Machine-learning estimates, not calculations

When the Hf_In-W_Ga pair in InGaZnO4 (P2/m) (an ordered alloy) is calculated with estimated HSE06, the binding energy in the neutral charge state is -0.16 eV.